Surrogate-model predictions for possibly hypothetical materials.

When Ir3W on amorphous HfSiO4 is calculated with ML-r²SCAN (remark: a learned potential made the glass), the unrelaxed work of separation is 1.12 J/m².